Approximate values: calculated results with some random noise added.

Based on approximate r²SCAN+rVV10 with HSE06 band edges, the valence offset (film less substrate) for vanadium pentoxide (001) on indium monoselenide (0001) (P6₃/mmc) is estimated at -2.4 eV.
The predicted valence offset (film less substrate) for magnesium ditelluride (110) on gallium arsenide (110), using approximate r²SCAN+rVV10 with HSE06 band edges, is -0.02 eV.
Our approximate r²SCAN+rVV10 with HSE06 band edges estimate of the valence offset (film less substrate) for Pnnm FeSe2(101) on F-43m AlP(110) is about 0.84 eV.
Property: valence offset (film less substrate); system: zirconium diselenide (0001) on niobium pentoxide (111); approximate r²SCAN+rVV10 with HSE06 band edges value: 2.37 eV.
Checked the approximate r²SCAN+rVV10 with HSE06 band edges valence offset (film less substrate) for magnesium fluoride (110) on scandium vanadate (100) and got -2.36 eV.
System: selenium(101̄0) on lanthanum fluorosulfide (001); functional: approximate r²SCAN+rVV10 with HSE06 band edges; valence offset (film less substrate): 0.8 eV.
The value we adopt for the approximate r²SCAN+rVV10 with HSE06 band edges valence offset (film less substrate) of cesium hexachloroplatinate (111) on chromium germanium telluride (0001) is about -2.37 eV.
The approximate r²SCAN+rVV10 with HSE06 band edges value of the valence offset (film less substrate) for CuBSe₂(103) on ruthenium diphosphide (001) is about -0.21 eV.
In the case of P43212 Y2Ge2O7(100) on Pnma SrY2O4(100), the valence offset (film less substrate) from approximate r²SCAN+rVV10 with HSE06 band edges is about -1.86 eV.
When P63/mmc MoTe2(0001) on Pnma LaYO3(110) is treated with approximate r²SCAN+rVV10 with HSE06 band edges, the valence offset (film less substrate) is 1.56 eV.
For P63/mmc MoSe2(0001) on P-4m2 AlGaAs2(112) [zincblende (110)], approximate r²SCAN+rVV10 with HSE06 band edges gives the valence offset (film less substrate) as about 0.99 eV.
For rubidium selenide (110) on monoclinic gallium oxide (100), the valence offset (film less substrate) expected from approximate r²SCAN+rVV10 with HSE06 band edges is about 2.50 eV.
Approximate r²SCAN+rVV10 with HSE06 band edges valence offset (film less substrate) for hexagonal cadmium selenide (112̄0) on CsAuCl₃(001): about -0.1 eV.
In approximate r²SCAN+rVV10 with HSE06 band edges, the valence offset (film less substrate) associated with P63mc CdSe(10-10) on Pnnm FeP2(010) is about -0.07 eV.
Based on approximate r²SCAN+rVV10 with HSE06 band edges, the valence offset (film less substrate) for zinc thioaluminate (100) on monoclinic HZO(001) [ferroelectric hafnia (100)] is estimated at 1.27 eV.
The valence offset (film less substrate) that approximate r²SCAN+rVV10 with HSE06 band edges assigns to potassium hydride (110) on Ca₃GeO(121) is -3.30 eV.
Density functional theory with approximate r²SCAN+rVV10 with HSE06 band edges puts the valence offset (film less substrate) for AgIn₅Se₈(001) on InGaP₂(100) [zincblende (110)] at -0.90 eV.
